tetragonal Be2Al6ZnO12 [I-42d, #122] was studied in ML-r2SCAN, quasi-harmonic to first order, where its average linear CTE at 300 K (r2SCAN) equals 5.1 10⁻⁶/K.
tetragonal Hf2Ni9SnGe2C [P4/mmm, #123] was studied in ML-r2SCAN, quasi-harmonic to first order, where its average linear CTE at 300 K (r2SCAN) equals 11.7 10⁻⁶/K.
triclinic LiTm3Re6Pd3 [P-1, #2] was studied in ML-r2SCAN, quasi-harmonic to first order, where its average linear CTE at 300 K (r2SCAN) equals 7.7 10⁻⁶/K.
orthorhombic La3Al4Zn8Fe27 [Cmce, #64] was studied in ML-r2SCAN, where its average linear thermal expansion coefficient at 300 K equals 12.3 10⁻⁶/K.
Within ML-r2SCAN, quasi-harmonic to first order, tetragonal PtHfO4 [I4_1md, #109] is found to have an average linear CTE at 300 K (r2SCAN) of 2.5 10⁻⁶/K.
Within ML-r2SCAN+rVV10, quasi-harmonic to first order, orthorhombic Sr5Sn2P6 [Pbam, #55] is found to have an average linear CTE at 300 K (r2SCAN) of 12.5 10⁻⁶/K.
La2Gd3BiAs2O14 [R3] was studied in ML-r2SCAN, where its average linear thermal expansion coefficient at 300 K equals 7.9 10⁻⁶/K.
Within ML-r2SCAN, quasi-harmonic to first order, Ba4Sn3Ge9Ru4 [Pmmn] is found to have an average linear CTE at 300 K (r2SCAN) of 12.5 10⁻⁶/K.